Surrogate-model predictions

Within estimated HSE06, Al on Hf's site next to Re on Hf's site in monoclinic HfO2 (remark: shallow levels aren't counted) is found to have a ε(+1/0) above the valence band maximum of 2.92 eV.
Ag substituting for Cu in the first coordination shell of one W atom in place of a host Cu atom in cuprite (Cu2O) was studied in ML-predicted HSE06, where its binding energy at E_F = mid-gap equals 0.14 eV.
Within estimated HSE06, one C atom in place of a host O atom and an empty Si lattice site side by side in alpha-quartz SiO2 (P3221) is found to have a binding energy of the neutral pair of 6.77 eV.
A complex of a La_Zr substitution and Te replacing an O atom in baddeleyite (ZrO2) was studied in ML-HSE06 (remark: shallow levels aren't counted), where its +5/+3 thermodynamic level below the CBM equals 4.36 eV.
Calcium substituting for indium next to substitutional zinc on the indium sublattice in c-In2O3 was studied in ML-estimated HSE06, where its binding energy with pair and constituents neutral equals 1.09 eV.
Within ML-r2SCAN, diffusing La interstitials in charge state +3 in Sc2O3 (bixbyite) is found to have a kinetic barrier to long-range diffusion of 2.33 eV.
A nearest-neighbor pair of interstitial Cu and Re substituting for Ti in rutile TiO2 (P42/mnm) was studied in ML-predicted HSE06, where its binding energy (Fermi level at the host's own trapped hole's level) equals -0.19 eV.
Within surrogate HSE06, the Na_Zn-F_i pair in B4 ZnO (remark: shallow levels aren't counted) is found to have a 0/-1 level relative to the VBM of 0.68 eV.
Within surrogate HSE06, Ta in place of one Y atom paired with a H interstitial in bixbyite Y2O3 is found to have an energy gain upon Ta_Y(+1) + H_i(-1) → Ta_Y–H_i(0) of 0.62 eV.
Within ML-estimated HSE06, Fe substituting for Ga in the first coordination shell of Cl occupying one N site in alpha-GaN is found to have a Fermi-level-dependent binding energy at mid-gap of 0.51 eV.
A Mg atom occupying a C site paired with an extra, interstitial Li atom in diamond (C) was studied in surrogate HSE06, where its binding energy (positive if they attract) (Mg_C(-1) + Li_i(+1) → Mg_C–Li_i(0)) equals 3.44 eV.
Within ML-estimated HSE06 hybrid DFT, B on C's site next to interstitial vanadium (V, which isn't a vacancy) in 4H-SiC (P63mc) is found to have an association energy (positive if bound) for (B_C-vanadium_i)[+] formed from B_C[-] + vanadium_i[2+] of 1.79 eV.